Crystal	Space group	System	Functional	Remark	Result
PdTiCa2H6	P4/mmm, tetragonal	-	ML-r2SCAN meta-GGA	-	estimated energy band gap 0.00 eV
Ga4DyCa2NaSe10	R-3m, rhombohedral	-	ML-r2SCAN+rVV10	4f levels left out	estimated energy band gap 0.53 eV
Cd2Al2S5 (2L)	-	-	ML-r2SCAN+rVV10	this method failed a lab check	work of separation 0.304 J m⁻²
Y6Hf6Mo11N30	P1	(012) surface, from the bulk band edges	ML-HSE06 hybrid DFT	-	ionization potential 4.33 eV
a-SiO2/(Sr,Ba)Ox/a-HfO2 (Sr:Ba = 75:25 in the interlayer)	-	-	ML-r2SCAN meta-GGA	a learned potential made the glass; this method failed a lab check; the HfO2 is largely crystalline	Vth shift -1.231 V
amorphous indium tungsten tantalum oxide (In0.63W0.33Ta0.04O2.035)	-	-	ML-r2SCAN meta-GGA	a learned potential made the glass	static relative permittivity 15.1
Sc(0001) on Zr-ended SrZrO3(010) (orthorhombic perovskite structure)	-	-	ML-r2SCAN+rVV10 with HSE06 band edges	-	n-type Schottky barrier 0.72 eV
Nb3SmO9	P2_1/m, monoclinic	-	ML-r2SCAN meta-GGA	-	B0 131 GPa
SnIn3Pt4Y2	P-4m2, tetragonal	(100) face	ML-r2SCAN meta-GGA	-	workfunction 4.18 eV
Zr5Si3 on In2AsP(110)	-	-	ML-r2SCAN meta-GGA	-	interfacial energy 0.00 J m⁻²
La8Fe2NiGe14Ir7	Pm, monoclinic	-	ML-r2SCAN meta-GGA	-	E_f -0.79 eV atom⁻¹
ZnIn3Y4	Pmm2, orthorhombic	-	ML-r2SCAN meta-GGA	-	E_f -0.56 eV atom⁻¹
LuLaPb	P-62m	-	ML-r2SCAN meta-GGA	-	shear elastic modulus 31.7 GPa
HfOS	P-62m, hexagonal	(10-12) face	ML-r2SCAN meta-GGA	-	γ_surf 0.90 J m⁻²
C2/c NdNbO4(22-1) on F-43m InSb(100)	-	-	ML-r2SCAN+rVV10 with HSE06 band edges	4f levels left out	VBM of NdNbO4 relative to InSb -4.05 eV
Nb3Bi9O2	P-3	(01-11) surface	ML-r2SCAN meta-GGA	-	γ_surf 0.27 J m⁻²
Mn3Cu	I4/mmm, tetragonal	(114) face	ML-r2SCAN meta-GGA	-	hydrogen adsorption energy calculated with the r²SCAN functional -0.66 eV
CrSb(10-10)/ThOS(001) contact, coincidence cell 2	-	-	ML-r2SCAN+rVV10 with HSE06 band edges	this method failed a lab check	n-type Schottky barrier -0.08 eV
Sc4ZnN3	P6_3/mmc, hexagonal	-	ML-r2SCAN meta-GGA	-	estimated energy band gap 0.00 eV
amorphous Si64Al24Y12 oxynitride with 5% N	-	-	an ML model of a learned potential	-	density 2.73 g/cm3
Al4AuYGe2	R-3m, rhombohedral	(01-18) face	ML-r2SCAN meta-GGA	-	workfunction 4.21 eV
CoGa3 on Si(001), with segregated Au	-	-	ML-r2SCAN meta-GGA	-	interfacial energy 0.76 J m⁻²
β-Al1.25In0.5Ga0.25O3/β-In0.25Al0.75GaO3 heterostructure, pseudomorphic on β-Al1.5Ga0.5O3(010)	-	-	an ML model of a dielectric-dependent hybrid + SOC	this method failed a lab check	VBM of β-Al1.25In0.5Ga0.25O3 relative to β-Al0.75In0.25GaO3 -0.12 eV
Au5Ag2Pd5	P-4m2, tetragonal	(113) face	ML-r2SCAN meta-GGA	-	workfunction 5.08 eV